Estimated by a model fitted to DFT

Im-3m V(111) on P-6m2 MoP(0001) was studied in ML-predicted r2SCAN+rVV10, where its work of separation per unit area equals 5.21 J m⁻².
Within ML-predicted r2SCAN+rVV10, Pm-3m LaPd3(110) on Fd-3m PrMg2(110) is found to have a work of separation per unit area of 3.1 J m⁻².